Machine-learning estimates, not calculations

CaAg (001)/ScAl3 (100) interface | ML-estimated r²SCAN+rVV10 | W_sep 2.02 J m⁻²
MgPd (110)/LaCuO2 (01-12) interface | ML-estimated r²SCAN+rVV10 (remark: this method failed a lab check: work of separation) | W_sep 1.06 J m⁻²
FeNi (001)/FeSi (110) interface | ML-estimated r²SCAN+rVV10 (remark: this method failed a lab check: work of separation) | W_sep 4.2 J m⁻²
CdTe (110)/GaP (110) interface | ML-estimated r²SCAN+rVV10 | W_sep 0.59 J m⁻²